Estimated by a model fitted to DFT

With ML-estimated HSE06, we obtain for a complex of one O atom in place of a host C atom and In occupying one Si site at nearest-neighbour separation in 4H-SiC (remark: shallow levels aren't counted) a ε(0/-1) measured down from the conduction band edge of 0.37 eV.